Approximate values from a learned model for possibly hypothetical materials (not calculations)

## Ca3TeS2 [Immm]
ML-r²SCAN+rVV10 results
electron effective mass: 0.4 electron masses

## Zn3WN4 [Pmn21], Zn migration by the interstitial mechanism, charge: 2, path: the easiest
ML-HSE06 on a learned potential's paths results
migration barrier: 0.3 eV

## ZnAl2O4 [Fd-3m], (100) surface
ML-DFT (PBEsol) results
ionization energy: 6.0 eV

## Ag₃SbTe₂S₂ [C2]
ML-r²SCAN+rVV10 results
hole mass: 0.7 m_e

## BaB₃N₄H [Pnma]
ML-DFT (r2SCAN) results
formation energy: -1.2 eV per atom

## Ta11NbC12 [R32], (10-10) surface
ML-DFT (r2SCAN) results
surface energy: 2.6 J/m²

## AlN(0001) contacted by Mo₃Ga
ML-r²SCAN with HSE06 band edges results
remark: this method failed a lab check
electron barrier: 2.4 eV

## RbY3Hf4Sb2Te2O24 [P-3]
ML-hybrid DFT (HSE06) results
predicted band gap: 4.9 eV